# Predictions of a model fitted to DFT for possibly hypothetical materials

orthorhombic Ga3Al11 (space group Immm)
functional: ML-r2SCAN
shear modulus G: 22 GPa

ErNiTeO6 (space group C2)
functional: ML-r2SCAN+U
shear modulus G: 73 GPa

Ag3Pd3N2F24 (space group C2/c)
functional: ML-r2SCAN
shear modulus G: 10 GPa

monoclinic Dy2IrGeZn (space group C2/m)
functional: ML-r2SCAN
shear modulus G: 47 GPa